Sr3MoO6 [R-3] by ML-r2SCAN => hole effective mass in the ab plane 6 mₑ
monoclinic AsZrO₄F (201̄) [C2/m, monoclinic], from the bulk band edges by ML-HSE06 => electron affinity χ 4.2 eV
triclinic C₆H₁₂N₁₀O₃ [P1̄, triclinic] by ML-r²SCAN+rVV10 => electron DOS effective mass 8 mₑ
orthorhombic Zr₂Al₃Fe₄Re₄Os [Imm2, orthorhombic] by ML-r2SCAN => R(650 nm) 56 %